Learned estimates of DFT results for known or invented materials (not calculations)

| Compound | Symmetry | Theory | ΔEf [eV per atom] |
|---|---|---|---|
| monoclinic NaInP2O7 | P2_1/c | ML-r2SCAN | -2.4 |
| RbNaHf2Te4Se4 | C2 | ML-r2SCAN+rVV10 | -1.1 |
| Ca3IrO5 | C2/m | ML-r2SCAN+rVV10 | -2.5 |
| hexagonal CdZnHf4N3 | P6_3mc | ML-r2SCAN | -1.3 |
| SrV4Ru2O12 | Pna21 | ML-r2SCAN+U | -2.2 |
| tetragonal Zr5SiSb2 | I4/mcm | ML-r2SCAN | -0.9 |
| tetragonal La2SmCo6Ge6 | P-42c | ML-r2SCAN | -0.5 |
| tetragonal Fe4NiAu5 | P4/mmm | ML-r2SCAN | 0.1 |
| tetragonal Y2In10Cu3Pd8 | P4/mmm | ML-r2SCAN | -0.5 |
| ZrNb4Ga | Cmmm | ML-PBEsol | -0.1 |
| rhombohedral Mg2BeC | R3m | ML-r2SCAN | 0.0 |
| monoclinic Ni4Pt5Zn2 | C2/m | ML-r2SCAN | -0.2 |
| Ba3Be2Ir3Pt4 | Ia-3d | ML-r2SCAN+rVV10 | -0.4 |
| monoclinic ThRuSi2 | P2_1/m | ML-r2SCAN | -0.9 |
| K4SnNp3O12 | Im-3m | ML-r2SCAN | -2.7 |
| orthorhombic CaY2Zn3In3 | Amm2 | ML-r2SCAN | -0.5 |
| monoclinic Ca2ScHfSb4 | P2/m | ML-r2SCAN+rVV10 | -1.0 |
| monoclinic ordered Ba3BiSb0.5As0.5 | P2_1/c | ML-r2SCAN+rVV10 | -1.2 |
| orthorhombic Ag2Ca2O5 | Pmm2 | ML-r2SCAN+rVV10 | -1.6 |
| trigonal WReN2 | P-3m1 | ML-r2SCAN | -0.2 |
| tetragonal CaMg2Al4 | I4/mmm | ML-r2SCAN | -0.1 |
| Pt2B | Pnnm | ML-r2SCAN | -0.3 |
| K4IrS4 | C2/m | ML-r2SCAN | -1.0 |
| triclinic Li3In3AgAs2Ir3Se8 | P-1 | ML-r2SCAN+rVV10 | -0.7 |